Machine-learning estimates for materials that may not exist (not first-principles results):

compound; space group; functional; remark; result
amorphous Al0.68Ge0.32O1.66; -; ML-r²SCAN; a learned potential made the glass; static dielectric constant 8.8
BiOBr monolayer supported on HfTe2; -; ML-r²SCAN+rVV10 with HSE06 band edges; this method failed a lab check; electron barrier 0.00 eV
monolayer WSe2 on Au(111); -; ML-r²SCAN+rVV10 with HSE06 band edges; this method failed a lab check; electron barrier 0.93 eV
K2LaYS4; P2/m; ML-r²SCAN+rVV10; -; mean lattice thermal conductivity with one isotope of each element at 300 K by the Boltzmann equation in r2SCAN 3.6 W/(m K)
rhombohedral LiSiTeAs; R3, #146; ML-r²SCAN; -; static dielectric constant 9.9
tetragonal SrNiSi; P4/nmm, #129; ML-GGA-PBEsol; -; resistivity at 300 K 24.2 μΩ cm
orthorhombic Ca2GeO4; Pnma, #62; ML-HSE; without LO-TO splitting; highest zone-center phonon frequency 788 cm⁻¹
monoclinic VPtI2; C2/m, #12; ML-r²SCAN; -; electronic permittivity by r2SCAN 9.3
NaBe4N3; Cmcm; ML-r²SCAN; -; electronic permittivity by r2SCAN 3.99
amorphous Zn0.72Si0.11Ge0.09W0.08O1.36; -; ML-r²SCAN+rVV10; a learned potential made the glass; Young's modulus 81 GPa
cubic Rb2LiAlF6; Fm-3m, #225; ML-r²SCAN; -; mean electron effective mass 0.54 electron masses
hexagonal Ta4Al3(10-12); P6/mmm, #191; ML-r²SCAN; -; work function 4.21 eV